Predictions of a model fitted to DFT (not first-principles results)

Calculations on Yb3La6Sn5 (Immm, orthorhombic) with ML-r2SCAN yield a bulk modulus of 46.5 GPa.
Calculations on SrAu2SnS4 (C2221) with ML-r²SCAN+rVV10 (remark: without LO-TO splitting) yield a maximum zone-center phonon frequency (no LO-TO splitting) of 355 1/cm.
With ML-r2SCAN, we obtain for N and Si on each other's sites in SrNSi (P321) (charge: 0) a formation energy of a close antisite pair of 4.61 eV.
With ML-r²SCAN+rVV10, we obtain for BaBeI4 (Pnma, orthorhombic) (temperature: 300) a lattice contribution to the thermal conductivity at 300 K (directional average, single isotope per element, r2SCAN + BTE) of 0.35 W/m·K.
Calculations on NiHfS3 (Pnma, orthorhombic) with ML-r²SCAN+rVV10, with PBEsol+U's ε∞ yield a static k value of 19.9.
With ML-r2SCAN, we obtain for Rb3BaLi2Nb2Au(30-31) surface (P6/mmm, hexagonal) a surface energy per unit area of 0.24 J/m^2.
Calculations on BaSb2O6(11-20) with a NdSe(100) overlayer with ML-r²SCAN+rVV10 (remark: this method failed a lab check) yield a work of separation per unit area of 2.81 J/m^2.
With ML-r²SCAN+rVV10, we obtain for KLiSrBr4 (Imma, orthorhombic) a formation enthalpy of -2.07 eV atom⁻¹.